Compound & Symmetry & Case & Method & Remark & Result \\
\hline
Tl in Ru at 650 K & - & - & ML-r2SCAN & - & Gibbs energy of GB segregation -0.96 eV \\
ZrBi contact to CdTe(001) & - & - & ML-r2SCAN with HSE06 band edges & this method failed a lab check & electron Schottky barrier 0.24 eV \\
Ti0.6Hf0.4O1.45N0.36 deposited on 3C-SiC & - & - & ML-r2SCAN with hybrid band edges & a learned potential made the glass; this method failed a lab check & ΔEc (Ti0.6Hf0.4O1.45N0.36 relative to 3C-SiC) 0.76 eV \\
MgLa3ZnAl5Th4Si6O10 & R3m & (01-18) surface & ML-r2SCAN & - & surface energy γ 1.03 J/m² \\
crystalline CaYC2 on amorphous Al2O3 with 2 O/nm² between them & - & - & ML-r2SCAN & a learned potential made the glass & work per unit area to separate the interface without relaxation 3.05 J/m² \\
Ge0.57Zr0.3Al0.08Bi0.05O1.94 glass & - & - & ML-r2SCAN+rVV10 & a learned potential made the glass & ρ 4.63 g/cm^3 \\
Pd6AuSn (111) & C2/m, no. 12 & - & ML-r2SCAN & - & surface energy γ 1.47 J/m² \\
V4PtSn5O2 & P-6m2, no. 187 & - & ML-r2SCAN & - & B0 96 GPa \\
Ge0.46S0.36Te0.18 glass & - & - & ML-r2SCAN+D3 & a learned potential made the glass & predicted band gap (tail states excluded) 1.41 eV \\
amorphous As19Ga16Ge9Se37Te19 & - & - & ML-r2SCAN+D3 & a learned potential made the glass & predicted band gap (tail states excluded) 1.38 eV \\
Al0.42Si0.4P0.11B0.07O1.81 glass & - & - & ML-r2SCAN+rVV10 & a learned potential made the glass & formation energy E_f -2.94 eV atom⁻¹ \\
I4/mmm Mn2Au(001) on P21/c LaVO4(010) & - & - & ML-r2SCAN+rVV10 with HSE06 band edges & this method failed a lab check & electron Schottky barrier 0.68 eV \\
Ca2ZnPN & P21/m, no. 11 & - & ML-r2SCAN & without LO-TO splitting & highest phonon wavenumber at q = 0 (without LO–TO splitting) 612 cm-1 \\
Tl2BeIn4F8 & P21, no. 4 & - & ML-HSE06 & - & predicted band gap 1.81 eV \\
monolayer PtTe2 on In(101) & - & - & ML-r2SCAN+rVV10 with HSE06 band edges & this method failed a lab check & electron Schottky barrier 0.60 eV \\
largely disordered AlBa/ZrO2 interface & - & - & ML-r2SCAN & a learned potential made the glass & work per unit area to separate the interface without relaxation 2.61 J/m² \\
film of orthorhombic Rb2S3(110) on rhombohedral MgB9N(10-11) & - & - & ML-r2SCAN+rVV10 & this method failed a lab check & separation work 1.11 J/m² \\
amorphous SiO2/HfO2 with a mixed-oxide dipole layer (50% Ge, 50% Tl) & - & - & ML-r2SCAN & a learned potential made the glass; this method failed a lab check; the HfO2 is largely crystalline & threshold voltage shift -0.807 V \\
ordered In0.5Ga0.5N & Pmc21, no. 26 & substitutional vanadium impurity at the Ga site & ML-r2SCAN with HSE06 band edges & further charges may be stable & (+1/0) defect level above the top of the valence band 1.50 eV \\
LaIrGe (101) & Pnma, no. 62 & - & ML-r2SCAN+rVV10 & - & surface energy γ 0.99 J/m² \\
La2ZnPtO6 & P21/c, no. 14 & substitutional N impurity at the O site (N_O) & ML-DD-RSH-CAM & further charges may be stable & (+1/0) defect level above the top of the valence band 1.45 eV \\
LuCuAl & P-62m, no. 189 & - & ML-r2SCAN & - & plasma frequency 4.34 eV \\
bilayer of CoI2 & - & - & ML-r2SCAN+rVV10 & this method failed a lab check & interfacial work of separation 0.217 J/m² \\
RbAgHfF6 & P-31c, no. 163 & - & ML-r2SCAN & - & effective hole mass 36 m_e \\